Estimates, from a fitted model

Product: CoMoB3
ML-estimated Young modulus: 407 GPa

Product: Sb12Ru4Au
ML-estimated Debye temperature Θ_D: 300 kelvin

Product: K3LaCl6
ML-estimated atomic volume: 32 Å³

Product: NiIn2O4
ML-estimated thermal conductivity: 6.5 W/(m K)

Product: GaN3Ni4O
ML-estimated highest optical phonon frequency: 699 cm^-1

Product: CaSiSe3
ML-estimated Debye temperature Θ_D: 240 kelvin

Product: O2Si0.4Ti0.6
ML-estimated band gap: 4.0 eV

Product: CsRbZrSe3
ML-estimated band gap: 1.0 eV

Product: Pnma BaHfSe3
ML-estimated Young modulus: 80 GPa

Product: Pb4Te3
ML-estimated band gap: 0.27 eV

Product: Nb2CoW2O10
ML-estimated thermal conductivity: 3.7 W/(m K)

Product: Al3Mg3Sr4H23
ML-estimated band gap: 3.8 eV